ML-r²SCAN+rVV10 gives TiAl(101) on NiSi2(110) (fluorite structure) an interface spacing of 2.10 Å.